Estimated by a model fitted to DFT

With ML-estimated HSE06, we obtain for P at an Al site next to substitutional Se on the O sublattice in α-Al2O3 a binding energy of the pair in charge state +4 of -0.91 eV.